A fitted model's guesses (not simulated directly):

crystal; theory; work of separation without relaxation [J m⁻²]
monolayer α-In2Se3 (tetrahedral In down) on ZrTe2; ML-r2SCAN+rVV10; 0.3
1L-BiOI supported on Ir(100); ML-r2SCAN+rVV10; 1.0
1L-WSe2 supported on Ag(100); ML-r2SCAN+rVV10; 0.7
1L-SnSe supported on Au(100); ML-r2SCAN+rVV10; 1.0
1L-WSSe (S side down) supported on Au(110); ML-r2SCAN+rVV10; 0.8
1L-WSi2N4 supported on TaN(110); ML-r2SCAN+rVV10; 1.1
monolayer WSi2N4 on VTe2; ML-r2SCAN+rVV10; 0.3
1L-antimonene supported on Ti(10-11); ML-r2SCAN+rVV10; 3.7
1L-HfS2 supported on Ti(0001); ML-r2SCAN+rVV10; 3.2
1L-ZrNCl supported on Os(0001); ML-r2SCAN+rVV10; 0.4
1L-WSSe (S side down) supported on Ag(111); ML-r2SCAN+rVV10; 0.6
1L-α-In2Se3 (octahedral In down) supported on RhTe2; ML-r2SCAN+rVV10; 0.3
1L-SnSe supported on Mo(110); ML-r2SCAN+rVV10; 3.8
monolayer MoSSe (Se side down) on VSe2; ML-r2SCAN+rVV10; 0.3
1L-MoS2 supported on PdTe2; ML-r2SCAN+rVV10; 0.3
1L-BiOBr supported on Hf(0001); ML-r2SCAN+rVV10; 1.0
1L-Bi2Te3 supported on Ta2Se; ML-r2SCAN+rVV10; 0.3
1L-WSe2 supported on 1T-TaSe2; ML-r2SCAN+rVV10; 0.3
1L-WSSe (Se side down) supported on ZrSiTe; ML-r2SCAN+rVV10; 0.3
1L-TiS3 supported on Cu3Au(111); ML-r2SCAN+rVV10; 1.0
1L-Bi2Se3 supported on Co(0001); ML-r2SCAN+rVV10; 1.9
1L-Sb2Te3 supported on Ru(10-10); ML-r2SCAN+rVV10; 3.5
1L-ZrSe2 supported on In(001); ML-r2SCAN+rVV10; 0.5
1L-MoTe2 supported on VN(100); ML-r2SCAN+rVV10; 0.6
1L-MoSi2N4 supported on Ag(111); ML-r2SCAN+rVV10; 0.4
monolayer PdSe2 on Pb(111); ML-r2SCAN+rVV10; 0.5
monolayer BiOCl on Pt(100); ML-r2SCAN+rVV10; 0.6
1L-GaTe supported on Ir(100); ML-r2SCAN+rVV10; 1.6
1L-BiOCl supported on Co(10-10); ML-r2SCAN+rVV10; 0.5
monolayer ZrNCl on Ru(11-20); ML-r2SCAN+rVV10; 0.8
monolayer SnS2 on Re(0001); ML-r2SCAN+rVV10; 6.5
1L-MoS2 supported on As(0001); ML-r2SCAN+rVV10; 0.3